compound & symmetry & system & functional & remark & result \\
\hline
MgCa$_{3}$O$_{4}$ & Pm$\bar{3}$m, cubic & H in an interstitial position & an ML model of the study of a defect (r2SCAN, against HSE06's band edges) & further charges may be stable & defect formation energy (DFE) with E$_{F}$ at the center of the band gap, under defect-favoring growth conditions 1.4 eV \\
HgTe & Pnnm & Ge on Te's site & an ML model of the study of a defect (r2SCAN+rVV10, against HSE06's band edges, with one trapped carrier's self-interaction removed) & further charges may be stable & defect formation energy (DFE) with E$_{F}$ at the center of the band gap, under defect-favoring growth conditions 1.3 eV \\
SiP$_{2}$ & Pbam, orthorhombic & Si vacancy, at the defect's most favorable μ limit & ML-r2SCAN+rVV10 with HSE06 band edges & further charges may be stable & formation energy with the Fermi level at midgap 2.2 eV \\
Zn3BeSe4 & P-43m & Al on Be's site, in the growth that favours it most & ML-r2SCAN+rVV10 with HSE06 band edges & further charges may be stable & formation energy with the Fermi level at midgap -0.1 eV \\
NdEr$_{3}$S$_{6}$ & P2$_{1}$/m, monoclinic & Nd antisite on the S site, at the defect's most favorable μ limit & ML-r2SCAN with HSE06 band edges & further charges may be stable & formation energy with the Fermi level at midgap 1.1 eV \\
NaCuAl$_{2}$S$_{4}$ & Pc, monoclinic & Cu antisite on the S site, at the defect's most favorable μ limit & ML-r2SCAN with HSE06 band edges & further charges may be stable & formation energy with the Fermi level at midgap 2.5 eV \\
ZrTaN$_{3}$ & R3c, rhombohedral & H in an interstitial position, at the defect's most favorable μ limit & ML-r2SCAN with HSE06 band edges & further charges may be stable & formation energy with the Fermi level at midgap 0.4 eV \\
Ca$_{2}$MgGe$_{2}$AsP$_{5}$ & P$\bar{1}$, triclinic & C on the As site, at the defect's most favorable μ limit & ML-r2SCAN with HSE06 band edges & further charges may be stable & formation energy with the Fermi level at midgap 2.6 eV \\
KNaLaNbO$_{5}$ & P4/nmm, tetragonal & Nb vacancy, at the defect's most favorable μ limit & ML-r2SCAN with HSE06 band edges & further charges may be stable & formation energy with the Fermi level at midgap 3.4 eV \\
Ba4Tl2Te2Se5 & P4/mbm & Co on Tl's site & an ML model of the study of a defect (r2SCAN+rVV10, against HSE06's band edges, with one trapped carrier's self-interaction removed) & further charges may be stable & defect formation energy (DFE) with E$_{F}$ at the center of the band gap, under defect-favoring growth conditions 0.6 eV \\
CdInPSe & R3m, rhombohedral & O on the P site, at the defect's most favorable μ limit & ML-r2SCAN+rVV10 with HSE06 band edges & further charges may be stable & formation energy with the Fermi level at midgap 1.4 eV \\
NaHoS$_{2}$ & R$\bar{3}$m, rhombohedral & S antisite on the Na site, at the defect's most favorable μ limit & ML-r2SCAN with HSE06 band edges & further charges may be stable & formation energy with the Fermi level at midgap 1.6 eV \\
GeSe$_{2}$ & P2$_{1}$/c, monoclinic & N on the Ge site, at the defect's most favorable μ limit & ML-r2SCAN+rVV10 with HSE06 band edges & further charges may be stable & formation energy with the Fermi level at midgap 3.1 eV \\
Ga6H11C6N3 & P1 & N vacancy, in the growth that favours it most & ML-r2SCAN with HSE06 band edges & further charges may be stable & formation energy with the Fermi level at midgap 2.0 eV \\
CaS$_{3}$ & P$\bar{4}$2$_{1}$m, tetragonal & As on the S site, at the defect's most favorable μ limit & ML-r2SCAN+rVV10 with HSE06 band edges & further charges may be stable & formation energy with the Fermi level at midgap 1.1 eV \\
MgCO$_{3}$ & R$\bar{3}$c, rhombohedral & H in an interstitial position, at the defect's most favorable μ limit & ML-r2SCAN with HSE06 band edges & further charges may be stable & formation energy with the Fermi level at midgap 2.2 eV \\